Predictions of a model fitted to DFT for materials that may not exist.

When Al(111) on MgTiO3(0001) (ilmenite structure) is calculated with ML-r2SCAN+rVV10 with HSE06 band edges, the electron injection barrier is 0.9 eV. We ran ML-r2SCAN+rVV10 with HSE06 band edges on the CuAlO2(01−12) (delafossite structure)/Fe(110) interface and found that its electron injection barrier is 1.7 eV. We ran ML-r2SCAN+rVV10 with HSE06 band edges on the Ga2O3(0001) (corundum structure)/AgMg(110) interface and found that its electron injection barrier is 0.6 eV. We ran ML-r2SCAN+rVV10 with HSE06 band edges on the Nb2O5(110) (B-type pentoxide structure)/Ni(001) interface and found that its electron injection barrier is 1.0 eV. When the KBr(110) (rock salt structure)/Al(001) interface is calculated with ML-r2SCAN+rVV10 with HSE06 band edges, the electron injection barrier is 2.4 eV. When the Ca-terminated CaSnO3(010) (orthorhombic perovskite structure)/Pt3Sn(111) interface is calculated with ML-r2SCAN+rVV10 with HSE06 band edges, the electron injection barrier is 1.1 eV. We ran ML-r2SCAN+rVV10 with HSE06 band edges on the GeO2(0001) (quartz structure)/Ag(001) interface and found that its electron injection barrier is 0.2 eV. We ran ML-r2SCAN+rVV10 with HSE06 band edges on Os(0001) on HfSiO4(100) (zircon structure) and found that its electron injection barrier is 3.0 eV. We ran ML-r2SCAN+rVV10 with HSE06 band edges on the AlF3(01−12) (rhombohedral trifluoride structure)/Au(111) interface and found that its electron injection barrier is 2.3 eV. We ran ML-r2SCAN+rVV10 with HSE06 band edges on the WO3(001) (monoclinic tungsten trioxide structure)/Mo(110) interface and found that its electron injection barrier is 0.1 eV. When Pt(111) on SnO2(100) (rutile structure) is calculated with ML-r2SCAN+rVV10 with HSE06 band edges, the electron injection barrier is 0.3 eV. When RuAl(110) on Si3N4(10−10) (α-silicon nitride structure) is calculated with ML-r2SCAN+rVV10 with HSE06 band edges, the electron injection barrier is 3.9 eV.